Rough figures, taken from calculations and perturbed at random

compound  symmetry  system  method  remark  result
4H-SiC  -  Mg_Si-Mg_Si complex  approximate HSE06  Mg_Si–Mg_Si(-4) may not be converged; Mg_Si–Mg_Si can rearrange into a lower defect  (-3/-4) level measured from the valence band maximum 2.92 eV
bulk 2H-MoS2  -  Se occupying one S site paired with C at a site normally held by S at nearest-neighbour distance  approximate HSE06  C_S–Se_S(-1) has its parts in two layers; C_S–Se_S(-2) has its parts in two layers  thermodynamic -1/-2 level above the valence band 1.46 eV
YOF  R-3m  migration of interstitial cobalt, rhombohedral, charge +1, unpaired electrons: 2  approximate r2SCAN  In r2SCAN the search met a form with two or more host atoms on other elements' sites, 1.6 eV under the path's top  migration enthalpy (within the (0 0 1) plane) 2.28 eV
litharge-type SnO  -  diffusing Cr interstitials, q = 0, unpaired electrons: 2  approximate r2SCAN  At the lowest form or the saddle a carrier is only weakly bound, and spreads over much of the supercell; If the spin changes on the way, to 4 unpaired electrons, the barrier in r2SCAN in the smaller cell could be as low as 1.52 eV  rate-limiting migration barrier (within the (0 0 1) plane) 2.32 eV
Si3N4  -  Au(i) with charge +1, β-phase  approximate r2SCAN  -  kinetic barrier to long-range diffusion (along [0 0 1]) 0.49 eV
alpha-quartz SiO2  -  Hf on the Si site paired with a Cu interstitial  approximate HSE06  -  binding energy of the pair in charge state +2 0.45 eV
bulk 2H-WSe2  -  nearest-neighbor pair of a H interstitial and Cl at a Se site  approximate HSE06  -  E(+2/+1) − E_VBM 0.58 eV
In0.5Ga0.5As, with In and Ga in alternate (001) planes (the real alloy is mostly random)  -  Si_In-V_In pair  approximate HSE06  v_In can rearrange into a lower defect  equilibrium binding energy at the conduction band's bottom 0.7 eV
anatase TiO2  -  fluorine in place of one oxygen atom next to a vacancy on the oxygen site  approximate HSE06  -  binding energy (positive if they attract) (between neutral defects) -0.51 eV
ZrO2  -  interstitial Ar atoms in charge state 0, monoclinic  approximate r2SCAN  -  rate-limiting migration barrier (within the (1 0 0) plane) 2.49 eV
bulk 2H-WS2  -  substitutional tantalum on the tungsten sublattice beside an O_S substitution  approximate HSE06  -  reaction energy gain for O_S(0) + Ta_W(-1) → O_S–Ta_W(-1) 0.67 eV
Hf0.5Zr0.5O2 in hafnia's polar orthorhombic form, with Hf and Zr in alternate (001) planes  -  Sc on Hf's site next to Sr on Hf's site  approximate HSE06  -  binding energy with pair and constituents neutral 0.74 eV
bixbyite Sc2O3  -  Al_Sc substitution next to a H_i interstitial  approximate HSE06  Al_Sc–H_i(-1) is lower with its parts further apart  +1/-1 level relative to the VBM 4.16 eV
AlAs  -  Cr on interstitial sites with charge +1, zinc-blende, unpaired electrons: 5  approximate HSE06  -  migration energy (in all three dimensions) 1.45 eV
NiSi  -  P on Si moving with a neighbouring V_Si, orthorhombic  approximate r2SCAN  -  hopping barrier for long-range diffusion (at least along [0 1 0]) 1.2 eV
InP  -  0 state of Ni in interstitial configuration, zinc-blende  approximate r2SCAN  -  long-range migration barrier (in all three dimensions) 0.03 eV
wurtzite GaN  -  complex of an As atom occupying a N site and a Fe atom occupying a Ga site  approximate HSE06  -  transition level for +2/+1 relative to the VBM -0.19 eV
baddeleyite-type HfO2  -  Al on Hf's site next to F on O's site  approximate HSE06  -  fixed-charge binding energy (q = +1) 0.23 eV
LaAlO3  R-3c  interstitial silicon diffusion, rhombohedral, charge +4  approximate r2SCAN  r2SCAN's barrier changed by +0.31 eV from the smaller supercell to the larger, so it may not be converged in the cell's size  migration enthalpy (in all three dimensions) 0.66 eV
bixbyite In2O3  -  Zn on In's site  approximate HSE06  the host may rearrange around Zn_In(+1)  transition level below conduction band (+1/0) 2.18 eV
ZnTe  F-43m  interstitial S atom [-2], zinc-blende  approximate r2SCAN  -  migration barrier (in all three dimensions) 1 eV
Si-I  -  C atom occupying a Si site next to Zn substituting for Si  approximate HSE06  -  fixed-charge binding energy for C_Si(0) + Zn_Si(-1) → C_Si–Zn_Si(-1) 1.18 eV
α-Al2O3  -  vacancy on the O site beside Ga substituting for Al  approximate HSE06  -  transition level above valence band (-1/-2) 7.05 eV
wurtzite ZnO  P63mc  Ag on Zn's site  approximate HSE06  -  +1/0 ionization level above the VBM -0.28 eV
ZrSiO4  I41/amd  nearest-neighbour configuration of F on the O sublattice and the F_O substitutional defect  approximate HSE06  F_O–F_O(0) has rearranged away from the named sites; the host may rearrange around F_O–F_O(0)  location of ε(+2/0) above the valence band edge 4.95 eV
tetragonal SrTiO3  -  Mg substituting for Ti as a nearest neighbour of one Mg atom in place of a host Ti atom  approximate HSE06  sensitive to the host's soft mode; the perfect host can distort, which the reference lacks; the host may rearrange around Mg_Ti–Mg_Ti(0); the host may rearrange around Mg_Ti–Mg_Ti(-2)  thermodynamic charge transition level (0/-2) from the valence band 0.85 eV
YF3  -  Fe on interstitial sites [0], orthorhombic, unpaired electrons: 2  approximate r2SCAN  The lowest form's or the saddle's largest moves, in the smaller cell and then in HSE06, add up to over 0.8 Å, so HSE06's value is less sure  migration enthalpy (along [0 1 0]) 0.38 eV
β-Ga2O3  C2/m  oxygen vacancy paired with the oxygen vacancy  approximate HSE06  -  binding energy of the pair in charge state +2 0.21 eV
zinc-blende GaAs  F-43m  Mg on Ga's site next to O on As's site  approximate HSE06  the host may rearrange around O_As(-1)  complex binding energy, Mg_Ga(-1) + O_As(-1) → Mg_Ga–O_As(-2) 1.18 eV
wurtzite AlN  P63mc  Ge_Al-O_N pair  approximate HSE06  -  binding energy with pair and constituents neutral 3.38 eV
wurtzite BeO  -  Br_int carrying total charge -1  approximate HSE06  -  kinetic barrier to long-range diffusion (in all three dimensions) 2.84 eV
zinc-blende CdTe  -  complex of the Cd vacancy and a H_i interstitial  approximate HSE06  -  charge-conserving binding energy for v_Cd(0) + H_i(+1) → v_Cd–H_i(+1) 0.96 eV